Machine-learning estimates, not calculations

| Formula | Theory | Remark | W<sub>sep</sub> [J m-2] |
|---|---|---|---|
| I4/mcm TiSb2(112) on P-3m1 Mg3Sb2(01-11) | ML-estimated r2SCAN+rVV10 | this method failed a lab check: work of separation | 0.78 |
| P63/mmc PtSb(10-10) on P63/mmc AuSn(10-11) | ML-estimated r2SCAN+rVV10 | - | 1.25 |
| tetragonal CuAl<sub>2</sub>(101)/tetragonal Ta<sub>2</sub>Se(001) interface | ML-estimated r2SCAN+rVV10 | - | 0.53 |
| Pb(001) on an A-type sesquioxide-structured La<sub>2</sub>O<sub>3</sub>(0001) substrate | ML-estimated r2SCAN+rVV10 | this method failed a lab check: a work of adhesion's change between two substrates | 0.4 |
| P6/mmm LaGa2(10-11) on P6/mmm LaCu2(10-10) | ML-estimated r2SCAN+rVV10 | - | 2.4 |
| cubic Au(110)/tetragonal NbAs(001) interface | ML-estimated r2SCAN+rVV10 | - | 3.41 |
| orthorhombic Ag<sub>2</sub>SO<sub>4</sub>(001)/tetragonal CuInSe<sub>2</sub>(103) interface | ML-estimated r2SCAN+rVV10 | - | 0.92 |
| rhombohedral B<sub>6</sub>As(0001)/orthorhombic CaNb<sub>2</sub>O<sub>6</sub>(010) interface | ML-estimated r2SCAN+rVV10 | - | 2.57 |
| cubic LiGa(111)/rhombohedral B<sub>6</sub>As(10-11) interface | ML-estimated r2SCAN+rVV10 | this method failed a lab check: work of separation | 2.04 |
| orthorhombic HfGe<sub>2</sub>(010)/cubic Nb(110) interface | ML-estimated r2SCAN+rVV10 | - | 4.28 |
| AgMg(110) on a scheelite-structured CaMoO<sub>4</sub>(001) substrate | ML-estimated r2SCAN+rVV10 | this method failed a lab check: a work of adhesion's change between two substrates | 0.69 |
| tetragonal Ta<sub>2</sub>B(001)/tetragonal AgGaS<sub>2</sub>(101) interface | ML-estimated r2SCAN+rVV10 | this method failed a lab check: work of separation | 3.03 |
| monoclinic LuTaO<sub>4</sub>(010)/cubic ZnS(111)A interface | ML-estimated r2SCAN+rVV10 | - | 0.41 |
| Al(111) on a Ti-terminated Mn5Si3-structured Ti<sub>5</sub>Si<sub>3</sub>(10−11) substrate | ML-estimated r2SCAN+rVV10 | this method has passed no lab check, and failed one on pairs that react | 2.97 |
| cubic Ag(111)/tetragonal FePd(101) interface | ML-estimated r2SCAN+rVV10 | - | 2.63 |
| Pm-3m SrHg(110) on Pnma Pt2Ge3(001) | ML-estimated r2SCAN+rVV10 | - | 1.9 |